Formula	Symmetry	System	Functional	Remark	Result
a-In-P-Hf-O (cation ratio In:P:Hf = 77:18:5)	-	-	ML-r2SCAN	a learned potential made the glass	static dielectric constant 14.2
Pt3Sn (111) on a tugarinovite-structured WO2 (100) substrate	-	-	ML-r2SCAN+rVV10	this method failed a lab check	work of separation 1.73 J/m²
a-Al0.9Sc0.1O1.5/InSb	-	-	ML-r2SCAN with hybrid band edges	a learned potential made the glass; this method failed a lab check	electron barrier 3.46 eV
trigonal CeCs2GdS4	#164	Cs vacancy defect (Vac_{Cs}), in the growth regime where the defect forms most readily	ML-r2SCAN+rVV10 with HSE06 band edges	further charges may be stable	formation energy with Fermi level in mid gap 0.15 eV
Sc3CoC4 contact on 3C-SiC (001)	-	-	ML-r2SCAN	-	interface energy 1.66 J/m²
orthorhombic K2PdS6Te2	#62	-	ML-r2SCAN+rVV10	-	bulk modulus 20.1 GPa
YGe contact on AlGaN2 (000-1)	-	-	ML-r2SCAN	-	interface energy 0.99 J/m²
Ca2Mg(PO4)2·2H2O	P-1	-	ML-r2SCAN	without LO-TO splitting	top optical phonon 3267 cm⁻¹